Approximate values: calculated results with some random noise added.

Based on approximate HSE06 + SOC, the segregation energy from the bulk for a-Ti$_{0.33}$Si$_{0.67}$/Si interface model 4 with Al_Si in plane 2 (site 2, 4 Si in the first shell) is estimated at about -0.9 eV.
For the segregation energy from the bulk of an amorphous Ti$_{0.50}$Si$_{0.50}$ contact on Si (sample 4) with Sn in place of the Si atom at site 2 in the film (adjacent to 5 Ti and 2 Si), approximate HSE06 + SOC yields about -0.62 eV.
With approximate r²SCAN (VASP, relaxed, force limit: 0.01), the segregation energy from the bulk for the selenium interstitial at site 2 (2 Ti and 6 Si neighbours) in an amorphous Ti$_{0.50}$Si$_{0.50}$ contact layer on silicon (sample 1) is about -1.98 eV.
Result for substitutional S on Si site 12 (7 Ti neighbors) in the amorphous Ti$_{0.50}$Si$_{0.50}$ contact film on Si (sample 13), approximate r²SCAN (VASP, relaxed, k points: 4) level, segregation energy from the bulk: about -2.8 eV.
For the segregation energy from the bulk of a-Ti$_{0.50}$Si$_{0.50}$/Si interface model 14 with Ga_Si in plane 4 (site 1, 4 Si in the first shell), approximate HSE06 + SOC yields about -0.98 eV.
The short answer is that the approximate HSE06 (VASP, unrelaxed) segregation energy from the bulk for Al for Ge in plane 1 (site 4, with 3 Ti, 2 Ge and 1 Si as neighbours) at a contact of amorphous Ti0.50(Si,Ge)0.50 on Si0.5Ge0.5, sample 9 is about -0.7 eV.
With exchange and correlation described by approximate HSE06 + SOC, the segregation energy from the bulk for Se in a void on the film side of the a-Ti$_{0.50}$Si$_{0.50}$/Si interface (wide sample 2, site 2, coordinated by 3 Ti and 7 Si) is about -2.39 eV.
Note on substitutional Al on Ge site 4 of plane 4, with 2 Ge and 2 Si nearest neighbors, in sample 2 of an amorphous Ti$_{0.62}$(Si,Ge)0.38 contact to Si$_{0.5}$Ge$_{0.5}$: segregation energy from the bulk with approximate HSE06 (Ansatz, unrelaxed, k points: 2) is about -0.4 eV.
Here the segregation energy from the bulk for a-Ti$_{0.50}$Si$_{0.50}$/Si interface model 20 with Se_Si in plane 2 (site 1, 4 Si in the first shell) is given by approximate r²SCAN (Ansatz, unrelaxed) as about -0.6 eV.
Modelling phosphorus substituted for germanium on the film side of the interface between amorphous Ti$_{0.50}$(Si,Ge)0.50 and the Si$_{0.5}$Ge$_{0.5}$ substrate (sample 3, site 3, surrounded by 5 Ti and 2 Ge) with approximate HSE06 (Ansatz, unrelaxed, k points: 2), one finds that the segregation energy from the bulk is about -1.80 eV.
For an amorphous Ti$_{0.62}$(Si,Ge)0.38 contact on Si$_{0.5}$Ge$_{0.5}$ (sample 1) with P in place of the plane-1 Si atom at site 3 (adjacent to 2 Ti, 1 Ge and 2 Si), the segregation energy from the bulk expected from approximate r²SCAN (VASP, relaxed, cells: 2) is about -1.26 eV.
If you need the segregation energy from the bulk for the Se-for-Si substitution in layer 3 of a-Ti$_{0.33}$(Si,Ge)0.67/Si$_{0.5}$Ge$_{0.5}$ interface sample 4 (site 1, NN: 3 Ge + 1 Si), approximate r²SCAN (Ansatz, on VASP's structure, k points: 4) gives about -1.27 eV.
At the approximate HSE06 + SOC level, the segregation energy from the bulk for B substituting for Si in plane 3 (site 1, 4 Si neighbors) at the a-Ti$_{0.50}$Si$_{0.50}$/Si interface, wide sample 1 is about -1.1 eV.
For reference, the approximate r²SCAN (Ansatz, unrelaxed, spin orbit: False) segregation energy from the bulk for a-Zr$_{0.50}$Si$_{0.50}$/Si interface model 2 with Sb_Si in plane 5 (site 1, 4 Si in the first shell) is about -0.2 eV.
For a system consisting of S substituting for Si in plane 1 (site 3, 2 Ti, 2 Ge and 1 Si neighbors) of the amorphous Ti$_{0.50}$(Si,Ge)0.50/Si$_{0.5}$Ge$_{0.5}$ interface (wide sample 3), the approximate HSE06 + SOC segregation energy from the bulk is about -3.1 eV.
